Estimated by a model fitted to DFT

As migration by the interstitial mechanism in Al2O3 (C2/m) (θ-phase, charge +1) was studied in surrogate r2SCAN, where its rate-limiting migration barrier equals 0.43 eV.
A single O atom replacing Si adjacent to Be occupying one Si site in 4H-SiC was studied in ML-HSE06, where its fixed-charge binding energy for Be_Si(-2) + O_Si(+1) → Be_Si–O_Si(-1) equals 1.53 eV.
Within ML-predicted HSE06, a complex of one La atom in place of a host Sn atom and B substituting for Sn at nearest-neighbour separation in rutile SnO2 (P42/mnm) is found to have a binding energy (positive if they attract) (B_Sn(-1) + La_Sn(-1) → B_Sn–La_Sn(-2)) of 0.33 eV.
A F interstitial beside Nb substituting for Hf in monoclinic HfO2 (P21/c) was studied in estimated HSE06 (remark: shallow levels aren't counted), where its position of the -1/-2 level above the VBM equals 4.68 eV.
The 1NN complex of a single Sn atom replacing Ge with the Cu interstitial in α-Ge was studied in surrogate HSE06, where its Fermi-level-dependent binding energy at the valence band's top equals 0 eV.
The F_i-O_i complex in bixbyite In2O3 was studied in ML-HSE06, where its binding energy (positive if they attract) (Fermi level at mid-gap) equals 0.45 eV.
The nearest-neighbour configuration of the C_i defect and Mg occupying one Cu site in Cu2O (Pn-3m) was studied in estimated HSE06 (remark: shallow levels aren't counted), where its transition level above valence band (0/-1) equals 1.4 eV.
A C atom at an interstitial site beside a C_Si substitution in SiGe, ordered as zinc blende (the real alloy is random) was studied in estimated HSE06 (remark: shallow levels aren't counted), where its transition level above valence band (0/-1) equals 0.91 eV.
Within estimated HSE06, the Br_Te-Si_Zn complex in zinc-blende ZnTe (remark: shallow levels aren't counted) is found to have a +1/-1 level relative to the VBM of 1.85 eV.
Within ML-r2SCAN, migration of interstitial phosphorus in CdTe (F-43m) (zinc-blende, charge +1) is found to have a migration barrier of 0.58 eV.
C on Si's site next to Ca on Si's site in β-Si3N4 was studied in ML-HSE06 (remark: shallow levels aren't counted), where its E(-2/-4) − E_VBM equals 5.1 eV.
Hafnium substituting for gallium paired with a nitrogen interstitial in wurtzite GaN was studied in surrogate HSE06 (remark: shallow levels aren't counted), where its ε(+1/0) above the valence band maximum equals 1.7 eV.
Within ML-predicted HSE06, a complex of O substituting for Ga and interstitial Ni in β-Ga2O3 (remark: shallow levels aren't counted) is found to have a transition level for -1/-2 relative to the VBM of 3.98 eV.
The first-neighbour pair formed by a single Fe atom replacing Al and the Ga_Al substitutional defect in wurtzite AlN was studied in ML-predicted HSE06 (remark: shallow levels aren't counted), where its thermodynamic charge transition level (0/-1) from the valence band equals 3.39 eV.
Within estimated HSE06, a complex of Cl replacing an O atom and La replacing a Sn atom in alpha-SnO (P4/nmm) (remark: shallow levels aren't counted) is found to have a E(+2/0) − E_VBM of 0.12 eV.
Within estimated HSE06, Si on F's site next to interstitial Cu in CaF2 (Fm-3m) is found to have a binding energy (positive if they attract) (between neutral defects) of 4.93 eV.